Estimates, from a fitted model

For each compound: ML-estimated linear thermal expansion coefficient [10⁻⁶/K]; ML-estimated T_m [K]; ML-estimated volume per atom [Å³ per atom]
Mg0.95Cd0.05: 24.5 827 23.1
Zr2SIr: 8.2 2151 18.15
Sm0.1La0.9HO: 12.9 1782 15.30
RbYb(WO₄)₂: 10.2 1727 13.48
ZrWO₄: 4.7 2154 11.17
Fe₀.₉₇Mn₀.₀₃Si: 11.6 1651 11.25
Gd₄Si₆Pd₅: 11.9 1815 17.93
YScGe: 11.3 2196 22.9
Sm₂Ho₂CoSnGe₄: 12.8 1638 21.3
Ga₀.₂₅In₀.₇₅N: 4.5 1713 14.32
Nd2CuIr2Pb2O12: 10.2 1353 13.45
Hf3Mg2AsN7: 6.6 2055 11.93
Zn₂Si: 13.6 991 17.36
KLu(WS₄)₂: 16.8 1183 25.1
NdRu₂CI: 11.2 1600 19.06
CaSr2O4: 13.4 1738 15.50